Learned estimates of DFT results for real and hypothetical materials (not calculations)

monoclinic MgSiTe3 (space group P21/m, monoclinic) by ML-r2SCAN+rVV10 => energy of the lowest plasmon mode 15 eV
tetragonal Tm2GaPd3Sb4 (space group P-4m2, tetragonal) by ML-r²SCAN => energy of the lowest plasmon mode 15 eV
tetragonal LaMg2In2 (space group I4/mmm, tetragonal) by ML-r²SCAN => energy of the lowest plasmon mode 11 eV
Mo7N24 (space group Im-3m) by ML-r²SCAN => energy of the lowest plasmon mode 5 eV
cubic ScCoRhTi (space group F-43m, cubic) by ML-r²SCAN => energy of the lowest plasmon mode 13 eV
Sc2NiAsRh7 (space group I-4m2) by ML-r²SCAN => energy of the lowest plasmon mode 13 eV
tetragonal TbPd5Al2 (space group I4/mmm, tetragonal) by ML-r²SCAN => energy of the lowest plasmon mode 13 eV
BaCuAuZn2 (space group I-4m2) by ML-r²SCAN => energy of the lowest plasmon mode 9 eV
orthorhombic Ni6PdPt (space group Immm, orthorhombic) by ML-r²SCAN => energy of the lowest plasmon mode 13 eV
Cu2Ge5Pd7Rh (space group I4/mcm) by ML-r²SCAN => energy of the lowest plasmon mode 16 eV
tetragonal TaW4Bi (space group P4/nmm, tetragonal) by ML-r²SCAN => energy of the lowest plasmon mode 20 eV
cubic HfGe (space group P213, cubic) by ML-r²SCAN => energy of the lowest plasmon mode 18 eV
CaAu2BiZr (space group P21/m) by ML-r2SCAN+rVV10 => energy of the lowest plasmon mode 12 eV
Nb2RhPd (space group I4/mmm) by ML-r²SCAN => energy of the lowest plasmon mode 11 eV
trigonal BaRhCuZn (space group P-3m1, trigonal) by ML-r²SCAN => energy of the lowest plasmon mode 8 eV
hexagonal SrZn11Ge (space group P-62m, hexagonal) by ML-r²SCAN => energy of the lowest plasmon mode 12 eV
hexagonal CuIr2Ge (space group P6/mmm, hexagonal) by ML-r²SCAN => energy of the lowest plasmon mode 21 eV
orthorhombic Ba2Au3Zn5 (space group Ibam, orthorhombic) by ML-r²SCAN => energy of the lowest plasmon mode 10 eV
La2Ni4InGa (space group P-3m1) by ML-r²SCAN => energy of the lowest plasmon mode 12 eV
tetragonal KGa7Cu32Te40 (space group I4/m, tetragonal) by ML-r2SCAN+rVV10 => energy of the lowest plasmon mode 14 eV
rhombohedral Au7Al10 (space group R-3m, rhombohedral) by ML-r²SCAN => energy of the lowest plasmon mode 15 eV
tetragonal La2In3CoZn4 (space group P-4m2, tetragonal) by ML-r²SCAN => energy of the lowest plasmon mode 12 eV
orthorhombic Ca2BaPt2In3 (space group Amm2, orthorhombic) by ML-r²SCAN => energy of the lowest plasmon mode 11 eV
orthorhombic Mg14AlSb (space group Amm2, orthorhombic) by ML-r²SCAN => energy of the lowest plasmon mode 12 eV
hexagonal Y3Mg3PtNiAg (space group P-6, hexagonal) by ML-r²SCAN => energy of the lowest plasmon mode 12 eV
trigonal La2Ni4ZnAl (space group P-3m1, trigonal) by ML-r²SCAN => energy of the lowest plasmon mode 12 eV
tetragonal ThPd5Al2 (space group I4/mmm, tetragonal) by ML-r²SCAN => energy of the lowest plasmon mode 14 eV
orthorhombic YAgAs2 (space group Pnma, orthorhombic) by ML-r²SCAN => energy of the lowest plasmon mode 15 eV
orthorhombic Sr2Pd5Si4 (space group Cmce, orthorhombic) by ML-r²SCAN => energy of the lowest plasmon mode 14 eV
Sr3LaAl8 (space group R3m) by ML-r²SCAN => energy of the lowest plasmon mode 13 eV
Ta9AlCu2B16 (space group Immm) by ML-r²SCAN => energy of the lowest plasmon mode 24 eV
tetragonal MgAlIn3CoAg3 (space group I4/mmm, tetragonal) by ML-r²SCAN => energy of the lowest plasmon mode 11 eV